# A fitted model's guesses for known or invented materials (not calculations)

1. (331) VWRe$_{2}$ surface [No. 225]: ML-DFT (r2SCAN) work function 4.56 eV
2. (100) MnVCo$_{2}$ surface [No. 225]: ML-DFT (r2SCAN) surface energy 2.85 J/m2
3. non-crystalline La$_{0.47}$Al$_{0.38}$Ge$_{0.15}$O$_{x}$: ML-r²SCAN with HSE06's shift (remark: a learned potential made the glass; this method failed a lab check) predicted Tauc gap 5.56 eV
4. amorphous Zr28Te72: ML-r²SCAN+rVV10 (remark: a learned potential made the glass) Young's modulus 27.8 GPa